At the ML-r2SCAN with HSE06 band edges level, Ca5Si3/3C-SiC (110) (remark: this method failed a lab check) shows a Schottky barrier height for electrons of 0.61 eV.

According to ML-r2SCAN with HSE06 band edges, ZrOs/ZnTe (110) (remark: this method failed a lab check) has a Schottky barrier height for electrons of 0.84 eV.

At the ML-r2SCAN with HSE06 band edges level, ZrGe2/c-BN (001) (remark: this method failed a lab check) shows a Schottky barrier height for electrons of 3.32 eV.

According to ML-r2SCAN with HSE06 band edges, CaGe/GaN (000-1) (remark: this method failed a lab check) has a Schottky barrier height for electrons of 1.24 eV.

According to ML-r2SCAN with HSE06 band edges, Mg2La on diamond(001) (remark: this method failed a lab check) has a Schottky barrier height for electrons of 4.35 eV.

According to ML-r2SCAN with HSE06 band edges, PdGa/AlGaN2 (0001) (remark: this method failed a lab check) has a Schottky barrier height for electrons of 1.92 eV.

At the ML-r2SCAN with HSE06 band edges level, YCu2/Ge (111) (remark: this method failed a lab check) shows a Schottky barrier height for electrons of 0.35 eV.

According to ML-r2SCAN with HSE06 band edges, PdSb2/SiGe (110) (remark: this method failed a lab check) has a Schottky barrier height for electrons of 0.83 eV.